Surrogate-model predictions

According to surrogate r²SCAN+rVV10, Sn (100)/rhombohedral Ga2O3 (10-11) (remark: this method failed a lab check: work of separation) has a work of separation of 0.86 J/m².

At the surrogate r²SCAN+rVV10 level, ThOSe (001)/ZnAl2Se4 (001) shows a work of separation of 0.67 J/m².

At the surrogate r²SCAN+rVV10 level, WSi2 (110)/hexagonal ZnS (0001)A [4H polytype] (remark: this method failed a lab check: work of separation) shows a work of separation of 1.43 J/m².

According to surrogate r²SCAN+rVV10, Ta2Se3 (10-1)/Nb2Se3 (10-1) has a work of separation of 0.69 J/m².